Machine-learning estimates for real and hypothetical materials.

We ran ML-r²SCAN+rVV10 on SrAl4O7(110) covered by Mo3Al2C(100) (remark: this method failed a lab check) and found that its interface separation energy is 2.2 J m⁻². We ran ML-r²SCAN+rVV10 on Im-3m V(110) on P-3m1 Sm2O2S(01-11) (remark: this method failed a lab check) and found that its interface separation energy is 1.9 J m⁻².